Crystal, Space group, System, Functional, Remark, Result
Na24Nb7O32Ta, No. 160, -, ML-hybrid DFT (HSE06), -, predicted energy gap 5.2 eV
rhodium (111) on top of ruthenium diboride-type osmium diboride (110), -, -, ML-r²SCAN+rVV10, this method failed a lab check, interfacial work of separation 4.6 J/m²
Li3Y2InH12, P41212, -, ML-DFT (r2SCAN), -, modulus of elasticity in shear 32 GPa
"non-crystalline SiZrYON (21.4 at.% Si, 13.3 at.% Zr, 5.6 at.% Y, 23.3 at.% O and 36.4 at.% N)", -, -, ML-r²SCAN+rVV10, a learned potential made the glass, formation energy per atom (E_form) -2.1 eV atom⁻¹
Al31NbO48, No. 146, -, ML-hybrid DFT (HSE06), -, predicted energy gap 2.2 eV
Mg2O4Si(100) slab, No. 62, from the bulk band edges, ML-DFT (r2SCAN), -, VBM depth below vacuum 5.8 eV
Ba3Fe2Mn3NiO13, No. 65, -, ML-r²SCAN+U, -, predicted energy gap 1.3 eV
LuZr2, No. 139, "Zr_Lu + Lu_Zr antisite pair, charge: 0", ML-DFT (r2SCAN), -, ΔE for site exchange of a nearby atom pair 0.3 eV
HgZn3O4, Pmn21, N on O's site, "an ML model of the study of a defect (r²SCAN, against HSE06's band edges)", further charges may be stable, "defect formation energy for a midgap Fermi level, minimized over the allowed atomic chemical potentials 4.4 eV"
silicon/InGaAs (In content 18.75%) heterojunction grown on Ge(001), -, -, ML-HSE06 + SOC, this method failed a lab check, conduction band offset E_c(In0.1875Ga0.8125As) − E_c(Si) 0.5 eV
La2Mg16Cu, R3m, "neutral Cu vacancy, Cu-rich", ML-DFT (r2SCAN), -, defect formation enthalpy ΔH_f 0.6 eV
CoGaO3, No. 62, -, ML-r²SCAN+U, -, bulk modulus B 237 GPa
Ba2Mn2OS2F2, I4/mmm, -, ML-r²SCAN and HSE06, -, static k value 18
Cl2F7N7, No. 14, -, ML-r²SCAN+rVV10, -, electron effective mass 9 m_e
CuNi8PdRh, No. 2, -, ML-DFT (r2SCAN), -, bulk resistivity at room temperature 5 uOhm cm
Sr2AlSi2O6N, P-421m, -, ML-DFT (r2SCAN), -, predicted energy gap 4.5 eV
"non-crystalline Te-Sb-Ge (18 at.% Sb and 9 at.% Ge, balance Te)", -, -, ML-hybrid DFT (HSE06), a learned potential made the glass, predicted electronic gap not counting tail states 1.1 eV
La0.5Bi0.5ScO3/SrZrO3 on AgTaO3(001), -, -, an ML model of a dielectric-dependent hybrid + SOC, this method failed a lab check, valence band offset E_v(La0.5Bi0.5ScO3) − E_v(SrZrO3) 1.3 eV
non-crystalline Ti-Zr-Si-O (cation ratio Ti:Zr:Si = 40:35:25), -, -, ML-r²SCAN with HSE06's shift, a learned potential made the glass; this method failed a lab check, predicted Tauc bandgap E_g 4.4 eV
Ti5Si4 (001) on Hf5Te4 (110), -, -, ML-r²SCAN+rVV10, this method failed a lab check, interfacial work of separation 1.9 J/m²
non-crystalline aluminum zirconium oxide (Al0.92Zr0.08O1.54), -, -, ML-r²SCAN+rVV10, a learned potential made the glass, formation energy per atom (E_form) -3.3 eV atom⁻¹
BeK2S12Sn10Te4, No. 122, -, "ML-r²SCAN+rVV10, with PBEsol+U's ε∞", -, static k value 21
ruthenium (0001)/yttrium chromite (001), -, -, ML-r²SCAN+rVV10 with HSE06 band edges, this method failed a lab check, electron injection barrier 2.1 eV
Al5Nb2Os4, No. 2, -, ML-DFT (r2SCAN), -, Drude plasma energy ħΩ_p 2.7 eV
AsBeBiSn, No. 160, -, ML-r²SCAN+rVV10, -, modulus of elasticity in shear 27 GPa
AlGaN (Al content 56.25%)/In0.3125Al0.4375Ga0.25N heterojunction grown on AlN(0001), -, -, ML-HSE06 + SOC, this method failed a lab check, conduction band offset E_c(In0.3125Al0.4375Ga0.25N) − E_c(Al0.5625Ga0.4375N) -1.2 eV
Hf3N2Ta6Th3, No. 217, -, ML-hybrid DFT (HSE06), -, predicted energy gap 0.0 eV
Be2N6Sr7, No. 12, at 300 K, ML-DFT (r2SCAN), -, lattice contribution to thermal conductivity in the isotopically pure limit 2.5 W/m-K
strontium sulfide (100)/zinc oxide (10-10) heterointerface, -, -, ML-r²SCAN+rVV10 with HSE06 band edges, -, valence band offset E_v(SrS) − E_v(ZnO) 0.7 eV
GeIn4Pt9Sn2Zn2(131) slab, No. 63, -, ML-r²SCAN+rVV10, -, surface energy γ 1.4 J/m²
CrO6TaTi, No. 81, -, ML-r²SCAN+U+rVV10, -, predicted energy gap 2.2 eV
AsGePZn(001) slab, No. 24, from the bulk band edges, ML-DFT (r2SCAN), -, VBM depth below vacuum 5.3 eV